Formula & Space group & System & Functional & Remark & E(+/0) - E$_{VBM}$ [eV] \\
\hline
tristrontium aluminate (Sr$_3$Al$_2$O$_6$) & I4/mmm, tetragonal & $\mathrm{Si_{Al}}$ & ML-r2SCAN with HSE06 band edges & further charges may be stable & 3.51 \\
CrC$_3$N$_3$H$_6$S$_6$ & R$\bar{3}$, rhombohedral & $\mathrm{V_{N}}$ & ML-HSE & further charges may be stable & 1.25 \\
indium(III) phosphide (InP) & F$\bar{4}$3m, cubic & $\mathrm{V_{P}}$ & ML-HSE & further charges may be stable & 1.09 \\
lanthanum gallate (LaGaO$_3$) & Pnma, orthorhombic & $\mathrm{Si_{Ga}}$ & ML-HSE & further charges may be stable & 5.48 \\
Ca$_5$Se$_4$S & R3m, rhombohedral & $\mathrm{Al_{Ca}}$ & ML-r2SCAN with HSE06 band edges & further charges may be stable & 2.97 \\
disulfur dinitride (S$_2$N$_2$) & P2$_1$/c, monoclinic & $\mathrm{V_{N}}$ & ML-HSE & further charges may be stable & 0.69 \\
magnesium orthosilicate (Mg$_2$SiO$_4$) & Cmc2$_1$, orthorhombic & $\mathrm{V_{O}}$ & ML-HSE & further charges may be stable & 4.13 \\
FeHf$_2$O$_5$ & Cmcm, orthorhombic & $\mathrm{Sb_{Fe}}$ & ML-DD-RSH-CAM & further charges may be stable & 3.27 \\